Approximate values from a learned model for possibly hypothetical materials (not first-principles results)

* tetragonal SrAlAg$_{2}$Cu in P4/mmm, no. 123: ML-DFT-r2SCAN ε$_{2}$^inter(1.25 eV) 23.8
* triclinic Zr$_{3}$Zn$_{8}$Ni$_{9}$Te$_{2}$Se$_{15}$ in P-1, no. 2: ML-DFT-HSE06 predicted E$_{g}$ (with SOC) 0.66 eV
* BaSrMg4Sc4N8 in P1: ML-r²SCAN+SOC SOC-induced conduction-band spin splitting 0.1 meV
* Ag5Cu2Si in Pbam: ML-DFT-r2SCAN D(E$_{F}$) 0.259 per eV per atom